These calculated values have been blurred a little, so none is exact.

With the approximate HSE06 functional, the migration barrier for 3D diffusion for interstitial antimony (Sb$_\text{i}$) diffusion in tetragonal strontium titanate (q=+3) (remark: At the highest saddle the closed shell isn't the lowest electronic state) works out to about 2.5 eV.
Our approximate HSE06 (VASP, unrelaxed, k points: 2) estimate of the ΔΦ$_{Bn}$ for sample 2 of the contact of amorphous Ni$_{0.50}$Si$_{0.50}$ on silicon with Si replaced by P at plane 2, site 2 (4 Si neighbours) is about -0.51 eV.
For the valence band offset (GeSe relative to In$_2$Se$_3$-tet) for an In2Se3-tet/germanium selenide heterobilayer (remark: this method failed a lab check: barrier for holes), the approximate r²SCAN+rVV10 with HSE06 band edges value is 0.0 eV.
Using approximate HSE06, we find that the association energy for Fermi energy at the conduction band edge (positive if bound) for a carbon-for-oxygen substitution adjacent to a tantalum-for-zirconium substitution (C$_\text{O}$–Ta$_\text{Zr}$) in monoclinic zirconia (P2$_1$/c) is 0.52 eV.
Using approximate r²SCAN+rVV10 with HSE06 band edges, we find that the valence band offset (TiO$_2$ relative to AlAs) for P42/mnm TiO2(100) on F-43m AlAs(100) is about -2.84 eV.
Question: For a scandium-for-hafnium substitution adjacent to a tantalum-for-hafnium substitution (Sc$_\text{Hf}$–Ta$_\text{Hf}$) in HfZrO$_4$ (HZO) (Pc, modeled as an ordered alloy), what is the charge-state transition level (0/-1) referenced to the VBM in approximate PBE0? Answer: about 4.81 eV.
Next is interstitial ruthenium (Ru$_\text{i}$) diffusion in hexagonal lanthanum oxide (q=+1, unpaired electrons: 1), where approximate r²SCAN puts the migration barrier within the (0 0 1) plane at about 1.92 eV.
Q: What is the approximate r²SCAN formation energy of a vacancy for Ti migration by the vacancy mechanism in Au (Fm-3m, fcc, on Au's site, paired with a vacancy of Au)? A: 0.5 eV.
Applied to Bi_As or Bi_P at the In$_{0.5}$Ga$_{0.5}$P/GaAs(001) interface (1.56×10¹⁴ atoms/cm²), approximate r²SCAN gives the relative energy when substituting for As in the first GaAs atomic layer (main interface site = 0) as about 0.05 eV.
The approximate r²SCAN result for the energy with respect to the main interfacial site when replacing Si in the silicon interior of S substituting for Ge or Si at the Si/Si$_{0.75}$Ge$_{0.25}$(001) interface (1.66×10¹⁴ atoms/cm²) (remark: the alloy is an ordered stand-in) is 0.06 eV.
For Pd alloyed with In (T = 550 K), the ΔG$_{seg}$ (bulk → GB) at the approximate r²SCAN level of theory is 0.0 eV.
Using approximate r²SCAN+rVV10, we find that the work of separation W$_{sep}$ for lanthanum copper oxysulfide (001) (P4/nmm)/lanthanum disilicate (001) (P2$_1$/c) is 0.89 J m-2.
We consider Zr on Al's site next to a vacancy of N in wurtzite AlN (P63mc), for which the approximate r²SCAN charge-state transition level (+3/+2) referenced to the VBM is -0.34 eV.
We report the approximate r²SCAN E$_{mig}$ along [0 0 1] for interstitial nitrogen (N$_\text{i}$) diffusion in orthorhombic yttrium fluoride (q=-3) (remark: r2SCAN's barrier changed by +0.31 eV from the smaller supercell to the larger, so it may not be converged in the cell's size) as about 1.83 eV.
